Estimated by a model fitted to DFT

1. P213 CoSi(100) on Pm-3n Cr3Si(100): ML-predicted r²SCAN+rVV10 work of separation (WoS) 4.7 J/m2
2. film of Sn(110) on KNdS2(10-11): ML-predicted r²SCAN+rVV10 (remark: this method failed a lab check: work of separation) work of separation (WoS) 0.55 J/m2